Output of a DFT surrogate for real and hypothetical materials (not calculations):

According to ML-r²SCAN, the v_{Li}^{0} defect in lithium scandium selenide LiScSe2 in #164 (Li-rich) has an E_form of 2.8 eV.
According to ML-r2SCAN+rVV10, the v_{Se}^{0} defect in germanium selenide (GeSe) in #62 (Se-rich) has an E_form of 2.4 eV.
At the ML-r²SCAN level, the v_{N}^{0} defect in scandium copper nitride Sc4CuN in #124 (N-rich) shows an E_form of 4.4 eV.
According to ML-r2SCAN+rVV10, a neutral Te vacancy in InTi3Te2S3 in P212121 (Te-rich) has an E_form of 2.1 eV.
According to ML-r²SCAN, the v_{Sr}^{0} defect in Sr9Ca2Al26Ni18Pd4 in #147 (Sr-rich) has an E_form of 2.2 eV.
At the ML-r²SCAN level, the v_{O}^{0} defect in KCaFeSO6 in #4 (O-rich) shows an E_form of 2.6 eV.
According to ML-r²SCAN, the v_{O}^{0} defect in Ti7As4O19 in #2 (O-rich) has an E_form of 3.8 eV.
At the ML-r²SCAN level, the v_{Nb}^{0} defect in lanthanum niobate (LaNbO4) in #52 (Nb-rich) shows an E_form of 14.3 eV.